Ag3TaS4 [Pnma, orthorhombic] by ML-r2SCAN+rVV10 → electron effective mass 1.2 m_0
Ti2MnSnBr6Cl6 [P63mc, hexagonal] by ML-DFT (r2SCAN) → electron effective mass 10 m_0
Zn4OSe3 [P-43m, cubic] by ML-DFT (r2SCAN) → electron effective mass 0.13 m_0
CsMgCrCl6 [P312, trigonal] by ML-r2SCAN+U+rVV10 → electron effective mass 19 m_0
ordered Rb0.25Na0.75CdBr3 [Im-3, cubic] by ML-r2SCAN+rVV10 → electron effective mass 0.3 m_0
Rb2SrBe2F8 [R-3m, rhombohedral] by ML-DFT (r2SCAN) → electron effective mass 0.5 m_0
MgMnSi2O6 [C2/c] by ML-r2SCAN+U → electron effective mass 0.5 m_0
Se8H10F3P3O3 [P-1, triclinic] by ML-r2SCAN+rVV10 → electron effective mass 2.1 m_0
InSbO4 [I41md, tetragonal] by ML-DFT (r2SCAN) → electron effective mass 0.21 m_0
Sr2Ag2NiO2Se2 [I4/mmm, tetragonal] by ML-DFT (r2SCAN) → electron effective mass 0.4 m_0
TcAs2O7 [P21, monoclinic] by ML-DFT (r2SCAN) → electron effective mass 6 m_0
SrMn6CuPd3F22 [P-1] by ML-r2SCAN+U → electron effective mass 12 m_0
K2GeC3O9 [P63/m, hexagonal] by ML-DFT (r2SCAN) → electron effective mass 1.0 m_0
WPu2Cl12 [P-31m, trigonal] by ML-r2SCAN+U+rVV10 → electron effective mass 11 m_0
ordered K1.5Na0.5SeO4 [P-3m1, trigonal] by ML-DFT (r2SCAN) → electron effective mass 0.6 m_0
GaVO2(SeO3)2 [Pm] by ML-DFT (r2SCAN) → electron effective mass 4 m_0
VO(AsO4) [P21/c, monoclinic] by ML-DFT (r2SCAN) → electron effective mass 6 m_0
KCr3S3 [P63/m] by ML-DFT (r2SCAN) → electron effective mass 1.3 m_0
Cs2CdU3S8 [R3m, rhombohedral] by ML-HSE06 with spin-orbit coupling where it matters, over all directions → electron effective mass 3 m_0
K2ReI4Br2 [Fdd2] by ML-r2SCAN+rVV10 → electron effective mass 3 m_0
Rb8AuIn11 [R-3c] by ML-DFT (r2SCAN) → electron effective mass 0.6 m_0
Mg3Ge2N4 [P2/m] by ML-r2SCAN+rVV10 → electron effective mass 0.4 m_0
MnPtSeO6 [P312, trigonal] by ML-DFT (r2SCAN) → electron effective mass 1.2 m_0
Cs3GeS3 [C2/m, monoclinic] by ML-r2SCAN+rVV10 → electron effective mass 0.8 m_0